| Crystal | Theory | Remark | Interfacial work of adhesion (bounded above by 2γ of the metal) [J/m^2] |
|---|---|---|---|
| Cr(110) on an YF₃(111) substrate | ML-r2SCAN+rVV10 | this method failed a lab check | 0.94 |
| Os(0001) on an Al₂SiO₅(001) substrate | ML-r2SCAN+rVV10 | this method failed a lab check | 1.10 |
| Na(110) on a MgWO₄(010) substrate | ML-r2SCAN+rVV10 | this method failed a lab check | 0.457 |
| Ag(111) on a layered boron nitride-structured BN(0001) substrate | ML-r2SCAN+rVV10 | this method failed a lab check | 0.421 |
| Pd(111) on a Sc-terminated ScB₂(0001) substrate | ML-r2SCAN+rVV10 | this method failed a lab check | 3.85 |
| Os(0001) on a TiB(210) substrate | ML-r2SCAN+rVV10 | this method failed a lab check | 5.2 |
| Pt(111) on a MgSiN₂(100) substrate | ML-r2SCAN+rVV10 | this method failed a lab check | 2.52 |
| Al₃Sc(111) on a W₂C(101) substrate | ML-r2SCAN+rVV10 | this method failed a lab check | 3.11 |
| Au(111) on a CaWO₄(112) substrate | ML-r2SCAN+rVV10 | this method failed a lab check | 0.496 |
| Pt(001) on a CoSi₂(111) substrate | ML-r2SCAN+rVV10 | this method failed a lab check | 4.61 |
| Cd(0001) on a NiGe(210) substrate | ML-r2SCAN+rVV10 | this method failed a lab check | 0.92 |
| Cu(001) on a Zr-terminated SrZrO₃(101) substrate | ML-r2SCAN+rVV10 | this method failed a lab check | 1.30 |
| CuZn(110) on a PtCoO₂(112̄0) substrate | ML-r2SCAN+rVV10 | this method failed a lab check | 2.31 |
| Li(110) on an IrO₂(100) substrate | ML-r2SCAN+rVV10 | this method failed a lab check | 1.36 |
| Fe(110) on a WC-terminated W₂C(110) substrate | ML-r2SCAN+rVV10 | this method failed a lab check | 4.42 |
| Bi(0001) on YB2(10−11) (aluminium diboride structure) | ML-r2SCAN+rVV10 | this method failed a lab check | 0.62 |
| Fe(110) on MoSi2(110) (molybdenum disilicide structure) | ML-r2SCAN+rVV10 | this method failed a lab check | 4.50 |
| Cu(001) on ReB2(10−10) (rhenium diboride structure) | ML-r2SCAN+rVV10 | this method failed a lab check | 3.96 |
| Mo(110) on a MgGa₂O₄(001) substrate | ML-r2SCAN+rVV10 | this method failed a lab check | 1.38 |
| Ag(001) on LiCl(110) (rock salt structure) | ML-r2SCAN+rVV10 | this method failed a lab check | 0.476 |
| Ru(0001) on a TiB(101) substrate | ML-r2SCAN+rVV10 | this method failed a lab check | 4.74 |
| Ag(111) on a Pt₂Si(112) substrate | ML-r2SCAN+rVV10 | this method failed a lab check | 2.41 |
| Ru(0001) on a MoC(101̄1) substrate | ML-r2SCAN+rVV10 | this method failed a lab check | 4.61 |
| CuPd(110) on a Na₂O(110) substrate | ML-r2SCAN+rVV10 | this method failed a lab check | 1.25 |
| Cu(111) on NaTaO3(001) (orthorhombic perovskite structure) | ML-r2SCAN+rVV10 | this method failed a lab check | 0.82 |
| Pd(001) on a VB(111) substrate | ML-r2SCAN+rVV10 | this method failed a lab check | 4.20 |
| Pb(001) on an AlF₃(112̄0) substrate | ML-r2SCAN+rVV10 | this method failed a lab check | 0.202 |
| Zr(0001) on a ZnAl₂O₄(001) substrate | ML-r2SCAN+rVV10 | this method failed a lab check | 1.93 |
| Au(111) on a NbSi₂(112̄1) substrate | ML-r2SCAN+rVV10 | this method failed a lab check | 2.50 |
| Li(110) on an AlF₃(011̄2) substrate | ML-r2SCAN+rVV10 | this method failed a lab check | 0.84 |
| Zn(0001) on a BaF₂(111) substrate | ML-r2SCAN+rVV10 | this method failed a lab check | 0.384 |
| Ga(010) on a TaN-terminated Ta₂N(112̄1) substrate | ML-r2SCAN+rVV10 | this method failed a lab check | 2.57 |